Crystal	Symmetry	System	Theory	Remark	Result
CuInSe2(101) [I-42d]/Al2O3(01-12) [R-3c] interface	-	-	ML-r2SCAN+rVV10	this method failed a lab check	work of separation 0.55 J/m²
Rb4Sn3Te7S4	Fdd2	-	ML-r2SCAN+rVV10	-	predicted band gap 1.28 eV
Li3SbS4	Pmn21	-	ML-r²SCAN	-	predicted band gap 2.64 eV
CeRu2Ge2	I4/mmm	-	ML-r²SCAN	-	formation energy -0.72 eV per atom
Cs2La2CrSe3O16	Cc	-	ML-HSE06	-	predicted band gap 3.49 eV
Hf4C3N	R-3m	neutral N vacancy, N-rich	ML-r²SCAN	-	formation energy 3.55 eV
SrLaAgSeS2(011) surface	Cmcm	from the bulk band edges	ML-HSE06	-	ionization energy 6.32 eV
BaHfMoO6	P312	-	ML-r²SCAN	-	hole mass 2.07 m_e
Sn in Ag at 850 K	-	-	ML-r²SCAN	-	free energy of segregation to grain boundaries -0.13 eV
La3Mg2Ag4As6	P31m	neutral vacancy on the lanthanum sublattice (VLa), La-rich chemical potentials	ML-r²SCAN	-	formation energy 6.52 eV
Ta3Y on amorphous HfO2 with 4.5 O/nm² between them	-	-	ML-r²SCAN	a learned potential made the glass; this method failed a lab check	effective work function 3.45 eV
interface between LaPd3 and Ga2AsSb(001)	-	-	ML-r²SCAN	-	interface energy -0.09 J/m²